Estimates for ideal, clean interfaces

With ML-predicted r2SCAN+rVV10, we obtain for tetragonal Ir3Si(001) with a WC-type MoP(10-11) overlayer a separation work of 4.56 J m-2.
Calculations on rhombohedral CuAlO2(11-20) with a trigonal SiTe2(0001) overlayer with ML-predicted r2SCAN+rVV10 (remark: this method failed a lab check: work of separation) yield a separation work of 0.49 J m-2.
With ML-predicted r2SCAN+rVV10, we obtain for orthorhombic K2PtS2(011) with a tetragonal MgH2(100) overlayer a separation work of 0.29 J m-2.
With ML-predicted r2SCAN+rVV10, we obtain for trigonal MgCl2(0001) with an orthorhombic BiF3(100) overlayer a separation work of 0.24 J m-2.
Calculations on the CuAu(101)–VC(001) interface with ML-predicted r2SCAN+rVV10 (remark: this method has passed no lab check, and failed one on pairs that react) yield an ideal work of separation (W_sep) of 1.95 J m-2.
Calculations on Pm-3m ZrRu(111) on Pa-3 RuS2(100) with ML-predicted r2SCAN+rVV10 (remark: this method failed a lab check: work of separation) yield a separation work of 2.94 J m-2.
Calculations on cubic AuZn(100) with a D022 NbGa3(001) overlayer with ML-predicted r2SCAN+rVV10 yield a separation work of 2.6 J m-2.
Calculations on cubic YPd3(100) with a hexagonal TaB2(10-11) overlayer with ML-predicted r2SCAN+rVV10 yield a separation work of 3.4 J m-2.
Calculations on chalcopyrite AgGaTe2(101) with a rhombohedral Bi2Te2Se(0001) overlayer with ML-predicted r2SCAN+rVV10 yield a separation work of 0.23 J m-2.
With ML-predicted r2SCAN+rVV10, we obtain for orthorhombic PtSi(100) with a hexagonal WB2(10-12) overlayer a separation work of 3.07 J m-2.
Calculations on cubic SrTiO3(110) with a hexagonal Hf5Ge3(10-10) overlayer with ML-predicted r2SCAN+rVV10 (remark: this method failed a lab check: work of separation) yield a separation work of 2.71 J m-2.
With ML-predicted r2SCAN+rVV10, we obtain for Im-3m Ta(100) on I4/mmm Ca4P2O(001) (remark: this method failed a lab check: work of separation) a separation work of 1.32 J m-2.
With ML-predicted r2SCAN+rVV10, we obtain for the Sr(001)–YB2(10−11) interface (remark: this method has passed no lab check, and failed one on pairs that react) an ideal work of separation (W_sep) of 1.3 J m-2.
With ML-predicted r2SCAN+rVV10, we obtain for hexagonal WC(10-11) with a tetragonal Hf3Si2(110) overlayer a separation work of 4.53 J m-2.
With ML-predicted r2SCAN+rVV10, we obtain for hexagonal NbB2(10-11) with a hexagonal Sr(10-11) overlayer a separation work of 1.96 J m-2.
Calculations on P-6m2 TaN(10-10) on I4/mmm NbPd3(001) with ML-predicted r2SCAN+rVV10 yield a separation work of 3.2 J m-2.
With ML-predicted r2SCAN+rVV10, we obtain for P4/nmm Ta2Se(001) on P4132 Ta3Al2C(100) a separation work of 1.38 J m-2.
Calculations on hexagonal InN(11-20) with a bcc V(100) overlayer with ML-predicted r2SCAN+rVV10 (remark: this method failed a lab check: work of separation) yield a separation work of 5.07 J m-2.
Calculations on cubic BaF2(111) with a cubic CoSi2(111) overlayer with ML-predicted r2SCAN+rVV10 (remark: this method failed a lab check: work of separation) yield a separation work of 0.66 J m-2.
Calculations on rhombohedral InSe(0001) with a fluorite ThO2(111) overlayer with ML-predicted r2SCAN+rVV10 yield a separation work of 0.5 J m-2.
With ML-predicted r2SCAN+rVV10, we obtain for tetragonal AuI(001) with a tetragonal CoSn2(101) overlayer (remark: this method failed a lab check: work of separation) a separation work of 0.28 J m-2.
With ML-predicted r2SCAN+rVV10, we obtain for perovskite PrScO3(100) with a bcc Nb(110) overlayer (remark: this method failed a lab check: work of separation) a separation work of 2.1 J m-2.
Calculations on the Cu(001)–rutile-type TiO2(110) interface with ML-predicted r2SCAN+rVV10 (remark: this method failed a lab check: a work of adhesion's change between two substrates) yield an ideal work of separation (W_sep) of 1.4 J m-2.
With ML-predicted r2SCAN+rVV10, we obtain for zircon-type TbPO4(110) with a tetragonal Mo3B2(100) overlayer (remark: this method failed a lab check: work of separation) a separation work of 1.46 J m-2.